Ir (111) bonded to B-type pentoxide-structured Ta2O5 (100)
functional: ML-r2SCAN+rVV10 with HSE06 band edges
n-type SBH: 1.32 eV